Calculated results with some random noise added

wurtzite AlN, nearest-neighbour configuration of substitutional Zn on the Al site and Ca at a site normally held by Al by approximate HSE06 -> stabilization energy of the pair in Ca_Al(0) + Zn_Al(-1) → Ca_Al–Zn_Al(-1) 1.24 eV
hexagonal BN, C_B-C_B pair by approximate HSE06 -> binding energy (attraction positive) for C_B(-1) + C_B(0) → C_B–C_B(-1) -0.21 eV
polar orthorhombic HfO2, Sr replacing a Hf atom beside a Sr atom occupying a Hf site by approximate HSE06 -> binding energy for all-neutral constituents 0.34 eV
zinc-blende GaAs [F-43m], one Sn atom in place of a host Ga atom with one O atom in place of a host As atom as its nearest neighbour by approximate HSE06 -> binding energy, neutral complex from neutral partners 1.34 eV
diamond-cubic Ge, Sn_Ge-H_i pair by approximate HSE06 -> binding energy for all-neutral constituents -0.28 eV
wurtzite GaN, Ca on the Ga sublattice paired with the S_N substitutional defect at nearest-neighbour distance by approximate HSE06 -> fixed-charge binding energy for Ca_Ga(-1) + S_N(+1) → Ca_Ga–S_N(0) 0.5 eV
4H-SiC, complex of a vacant Si site and B occupying one C site at nearest-neighbour separation by approximate HSE06 (remark: B_C–v_Si(-1) can rearrange into a lower defect; B_C–v_Si can rearrange into a lower defect; v_Si can rearrange into a lower defect) -> energy gain upon B_C(-1) + v_Si(0) → B_C–v_Si(-1) 1.63 eV
α-quartz SiO2 [P3221], P_Si-P_Si pair by approximate HSE06 (remark: the host may rearrange around P_Si–P_Si(-2)) -> binding energy (positive if they attract) (Fermi level at the conduction band's bottom) 0.63 eV
β-Ga2O3, nearest-neighbor pair of Si at a Ga site and substitutional S on the O sublattice by approximate HSE06 -> association energy for S_O(0) + Si_Ga(+1) → S_O–Si_Ga(+1) -0.89 eV